Approximate values: calculated results with some random noise added.

Approximate DFT-r2SCAN | cobalt interstitial migration in polar orthorhombic hafnium(IV) oxide (q=0, unpaired electrons: 1) | migration energy along [0 0 1] | about 1.79 eV
The approximate DFT-r2SCAN number for the migration barrier in the (1 0 0) plane of fluorine interstitial migration in monoclinic zirconium(IV) oxide (q=-1) (remark: The lowest form's or the saddle's largest moves, in the smaller cell and then in HSE06, add up to over 0.8 Å, so HSE06's value is less sure) is 1.42 eV.
With approximate DFT-r2SCAN, the migration barrier for 3D percolation for Re migration by the vacancy mechanism in TiSi2 (Fddd, C54, on Ti's site, paired with a vacancy of Ti) (remark: In r2SCAN the search met a form with two or more host atoms on other elements' sites, 1.6 eV under the path's top) is 4.6 eV.
System: Sb migration by the interstitial mechanism in SiO2 (P3221, α-quartz, charge +3) (remark: The lowest form's or the saddle's largest moves, in the smaller cell and then in HSE06, add up to over 0.8 Å, so HSE06's value is less sure); functional: approximate DFT-r2SCAN; migration energy along [0 0 1]: about 0.42 eV.
Q: What is the approximate DFT-r2SCAN migration barrier for 3D percolation for copper interstitial migration in bixbyite scandium sesquioxide (q=+2, unpaired electrons: 1)? A: 0.9 eV.
Note on tantalum interstitial migration in hexagonal boron nitride (q=+2, unpaired electrons: 3): migration barrier in the (0 0 1) plane with approximate DFT-r2SCAN is about 2.0 eV.
